According to ML-r²SCAN+rVV10 with HSE06 band edges, Co$_{2}$Si(001) [Pnma]/ScF$_{3}$(110) [Pm$\bar{3}$m] (remark: this method failed a lab check) has a hole barrier of 6.24 eV.
At the ML-r2SCAN meta-GGA level, MnAg$_{2}$BaS$_{4}$ (C2/m) shows an elastic constant (C11) of 77 GPa.
At the ML-r2SCAN meta-GGA level, Ag$_{2}$SrRaSe$_{2}$F$_{2}$ (P4mm) (at 300 kelvin) shows an isochoric heat capacity of 1.83 MJ/(m³ K).
According to ML-r2SCAN meta-GGA, Ce₂AgP₃ (Pnma, orthorhombic) has a mean sound speed of 2.93 km/s.
At the ML-r2SCAN meta-GGA level, ZnGd2PtO5 (P4/mbm) shows an estimated gap slope with log volume of -2.37 eV.
According to ML-r²SCAN shifted to the HSE06 gap, Cr$_{7}$Sr$_{8}$TeO$_{32}$ (P1) has an efficiency of an ideal solar cell 0.5 μm thick by direct absorption of 0.1 %.
According to ML-r²SCAN shifted to the HSE06 gap, Cd$_{2}$Be$_{4}$Si$_{2}$As$_{2}$O$_{15}$ (C2/m) has a refractive index at 589 nm of 1.79.
At the ML-r²SCAN shifted to the HSE06 gap level, KRb7Ga3GeF21 (P21/c) shows a Abbe number of 106.
According to ML-r2SCAN meta-GGA, Y$_{2}$SbSn (P2$_{1}$/m) has a volume of 28.4 Å³/atom.
At the ML-r2SCAN meta-GGA level, ZrCoRbS$_{3}$ (P2$_{1}$/m) shows a cohesive energy of 4.77 eV/atom.
At the ML-r2SCAN meta-GGA level, Ti$_{2}$Zr$_{2}$Ge (I4/mmm) (remark: probably metallic, and in good metals electrons carry most of the heat) shows a minimum lattice thermal conductivity of 0.90 W/(m K).
According to ML-r²SCAN+rVV10, YScO$_{3}$(110) [Pnma] on top of NaTlO$_{2}$(10$\bar{1}$4) [R$\bar{3}$m] has an interface dipole of 0.12 eV.